aluminum germanide AlGe4 (#123) by ML-r2SCAN -> lowest plasmon 16.6 eV
Ta7Mo intermetallic (#47) by ML-r2SCAN -> lowest plasmon 23.0 eV